Note: every value here is a machine-learned estimate of the named method's result; none was calculated or measured. Some random noise has been added.

The value we adopt for the surrogate hybrid DFT (HSE06) interstitial trapping energy of diamond cubic Si (Fd-3m) containing an interstitial silver atom attached to the dopant-decorated vacancy B4V (remark: all defects neutral) is 3.7 eV.
In this work, the segregation energy (energy change on moving the dopant from inside the semiconductor to its most stable interface site) for a single phosphorus atom replacing Si at the plane of contact between La and Si(110) (remark: an idealized interface) at the surrogate DFT (r2SCAN) level is -1.53 eV.
For the relaxed separation work of Zn(0001) deposited over 3.5e14 boron atoms per square centimetre on Ti-terminated Ti2AlC(0001) (remark: this method has passed no lab check, and failed one on pairs that react), surrogate r2SCAN+rVV10 yields 3.4 J m⁻².
The surrogate DFT (r2SCAN) prediction for the relaxed adhesion energy (work per area to split the interface, minimized over which surface keeps the impurity) of CdF2(111) coated with Pd(001), with chlorine at 0.73 monolayer coverage at the boundary (remark: not checked against measurements) is about 0.1 J m⁻².
We report the surrogate hybrid DFT (HSE06) E_bind (energy cost of separating the pair) for neutral defects for an Al–Ga defect pair (AlSi–GaSi) in disilicon dinitride oxide (#36) as about 0.84 eV.
Applied to one fluorine atom in an interstitial position bound to a monovacancy with one C substituted in its first shell in silicon (remark: all defects neutral), surrogate hybrid DFT (HSE06) gives the stepwise interstitial binding energy as 3.1 eV.
Evaluating the interfacial work of separation (both surfaces relaxed, impurity retained by the one that binds it more strongly) for NiAl(110) on Sc-terminated ScB2(11-21) with 7.2 atoms of boron per square nanometre between them (remark: not checked against measurements) with surrogate DFT (r2SCAN) gives about 2.7 J m⁻².
For Se on O's site next to interstitial Pd in rutile TiO2 (P42/mnm), the surrogate hybrid DFT (HSE06) pairing energy (positive = bound) for neutral pair from neutral constituents is 0.4 eV.
We consider the Cl–S complex (Cl(As)–S(As)) in zinc-blende aluminum arsenide (F4̄3m, No. 216), for which the surrogate hybrid DFT (HSE06) association energy (neutral defects, isolated defects minus complex) is about 0.69 eV.
